Predictions of a model fitted to DFT for materials that may not exist (not calculations):

Task: estimate the ML-r2SCAN result for HoSc3Se (space group Cmcm, orthorhombic).
Answer: room-temperature resistivity 106 μΩ·cm

Q: What does ML-r2SCAN+rVV10 give for Cs2WSe4 (space group Pnma, orthorhombic)?
A: The effective mass of a hole (m*h) is 1.4 m_0.

Q: What does ML-r2SCAN give for Ca3Sc2Sn3O12 (space group Ia-3d)?
A: The ε(0) is 14.

Q: What does ML-r2SCAN give for Ca2ZnO3 (space group Immm, orthorhombic) (remark: without LO-TO splitting)?
A: The highest-frequency Γ mode without LO–TO splitting is 475 1/cm.

Task: estimate the ML-r2SCAN result for NbCr2 deposited on AlN(10-10).
Answer: interface energy E_int 2.5 J/m^2

Q: What does ML-r2SCAN+rVV10 give for bilayer BiCoTe4 (remark: this method failed a lab check)?
A: The W_sep is 0.49 J/m^2.

Task: estimate the ML-r2SCAN+rVV10 with HSE06 band edges result for a BAs(110) (F-43m)/Ca3PN(110) (Pm-3m) stack.
Answer: valence band offset Ev(BAs) − Ev(Ca3PN) -0.8 eV

Task: estimate the ML-r2SCAN result for amorphous La71Ni29 oxynitride with 30% N (remark: a learned potential made the glass).
Answer: dielectric constant κ (static) 25

Q: What does ML-r2SCAN give for ScTi3Ga3 (space group R3)?
A: The formation energy from the elements is -0.5 eV per atom.

Q: What does ML-r2SCAN+U give for Na4TlY3O8 (space group R-3m, rhombohedral)?
A: The me* is 0.5 m_0.

Task: estimate the ML-r2SCAN result for Th35Al36 (space group P4/mmm).
Answer: shear modulus 44 GPa

Task: estimate the ML-r2SCAN, quasi-harmonic to first order result for Pt2InAl (space group P63/mmc).
Answer: direction-averaged linear expansion coefficient αL(300 K) computed with the r2SCAN functional 10 ppm/°C